Surrogate-model predictions

estimated HSE06 run on wurtzite GaN, first-neighbour pair formed by substitutional Si on the Ga site and Zr occupying one Ga site finished: energy lowering upon pairing, Si_Ga(+1) + Zr_Ga(+1) → Si_Ga–Zr_Ga(+2) = -0.38 eV
ML-estimated HSE06 run on monoclinic ZrO2 (P21/c), Ti atom occupying a Zr site beside Li at a Zr site finished: binding energy (positive if they attract) (Li_Zr(0) + Ti_Zr(0) → Li_Zr–Ti_Zr(0)) = 0.34 eV
ML-estimated HSE06 run on 4H-SiC, Nb in place of one C atom next to Se in place of one C atom finished: binding energy for Nb_C(0) + Se_C(+1) → Nb_C–Se_C(+1) = 0.75 eV
ML-predicted HSE06 run on 2H-WSe2 (P63/mmc), molybdenum at a tungsten site paired with a silicon atom occupying a selenium site (remark: shallow levels aren't counted) finished: transition level above valence band (0/-1) = 0.58 eV
surrogate HSE06 run on corundum (Al2O3), 1NN complex of Fe substituting for Al with interstitial C finished: binding energy in the neutral charge state = 1.38 eV
ML-predicted HSE06 run on zinc-blende GaAs (F-43m), F-on-As substitution immediately neighbouring the Cl interstitial (remark: shallow levels aren't counted) finished: ε(+1/-1) referenced to the valence band edge = 1.11 eV
ML-HSE06 run on HfZrO4 (Pc), Lu_Zr-Te_O pair, an ordered alloy finished: stabilization energy of the pair in Lu_Zr(-1) + Te_O(+2) → Lu_Zr–Te_O(+1) = 0.67 eV
ML-HSE06 run on cubic InP (F-43m), C on In's site next to Si on In's site (remark: shallow levels aren't counted) finished: location of ε(+2/0) above the valence band edge = 1.03 eV
ML-predicted HSE06 run on monoclinic HfO2, Ag occupying one Hf site with substitutional Sr on the Hf site as its nearest neighbour (remark: shallow levels aren't counted) finished: 0/-1 ionization level above the VBM = 0.79 eV
surrogate HSE06 run on tetragonal SrTiO3 (I4/mcm), As substituting for Sr directly beside one Zn atom in place of a host Sr atom (remark: shallow levels aren't counted) finished: energy of the +3/+1 transition above the valence band top = 1.46 eV
estimated HSE06 run on zinc-blende SiGe, first-neighbour pair formed by substitutional Sn on the Si site and Ga on the Si sublattice, an ordered alloy finished: fixed-charge binding energy for Ga_Si(-1) + Sn_Si(0) → Ga_Si–Sn_Si(-1) = -0.02 eV
ML-HSE06 run on 2H-MoS2 (P63/mmc), Fe on Mo's site next to Sn on Mo's site finished: binding energy for all-neutral constituents = -0.07 eV
ML-estimated r2SCAN run on CdTe (F-43m), titanium migration by the interstitial mechanism, zinc-blende, charge +2 finished: migration barrier = 1.06 eV
ML-estimated HSE06 run on h-BN, complex of a B atom occupying a N site and Y in place of one B atom (remark: shallow levels aren't counted) finished: ε(+1/0) referenced to the valence band edge = 2.19 eV
ML-estimated HSE06 run on anatase TiO2, single K atom replacing Ti adjacent to Cu at an interstitial site finished: binding energy of the pair in charge state -2 = 0.48 eV
ML-r2SCAN run on WS2, diffusing Si interstitials with charge 0, bulk 2H finished: diffusion barrier = 0.95 eV